Estimates, from a fitted model

For each compound: ML-estimated static dielectric constant; ML-estimated bulk modulus B [GPa]; ML-estimated enthalpy of formation ΔH_f [eV/atom]; ML-estimated Debye temperature θ_D [K]; ML-estimated total thermal conductivity [W/(cm K)]
Ca2GaAsS6 (P21/c, No. 14): 11, 38.4, -1.26, 288, 0.0116
Sr2Al3B2P9O32: 6.0, 69, -2.85, 564, 0.0250
CoTeSO6: 9, 44.1, -1.36, 332, 0.0207
NbEuTiO6: 34, 160, -3.29, 470, 0.0288
K3Nb5NiB2O18: 27, 116, -2.66, 453, 0.0148
NiTeWO6: 15, 75, -1.62, 334, 0.0209
GdGaTe3: 17, 36.5, -1.03, 177, 0.0096
Ca0.97Sr0.03O (Fm-3m, No. 225): 12, 112, -3.29, 628, 0.150